Estimates for ideal, clean interfaces

cubic Ag (110) on top of trigonal Co2AlSi2 (0001) | ML-r2SCAN+rVV10 | ideal work of separation: 1.99 J/m²
Zr (0001)/Li-terminated LiAlO2 (101) | ML-r2SCAN+rVV10 (remark: this method failed a lab check: a work of adhesion's change between two substrates) | ideal work of separation: 1.21 J/m²